# Properties predicted by machine learning for known or invented materials

According to ML-r2SCAN+rVV10 with HSE06 band edges, Ni(111)/monolayer MoSSe (S side down) (remark: this method failed a lab check) has an electron injection barrier of 0.66 eV.
According to ML-r2SCAN+rVV10 with HSE06 band edges, VTe2/monolayer antimonene (remark: this method failed a lab check) has an electron injection barrier of 1.23 eV.
According to ML-r2SCAN+rVV10 with HSE06 band edges, NiSi2(110)/monolayer GaTe (remark: this method failed a lab check) has an electron injection barrier of 0.86 eV.
According to ML-r2SCAN+rVV10 with HSE06 band edges, monolayer WS2 on ZrSiTe (remark: this method failed a lab check) has an electron injection barrier of 1.14 eV.
According to ML-r2SCAN+rVV10 with HSE06 band edges, Hf(10-10)/monolayer WSe2 (remark: this method failed a lab check) has an electron injection barrier of 0.76 eV.
According to ML-r2SCAN+rVV10 with HSE06 band edges, VSe2/monolayer BiOBr (remark: this method failed a lab check) has an electron injection barrier of 0.34 eV.
At the ML-r2SCAN+rVV10 with HSE06 band edges level, Ta(110)/monolayer antimonene (remark: this method failed a lab check) shows an electron injection barrier of 0.80 eV.
At the ML-r2SCAN+rVV10 with HSE06 band edges level, IrTe2/monolayer Sb2Te3 (remark: this method failed a lab check) shows an electron injection barrier of 0.23 eV.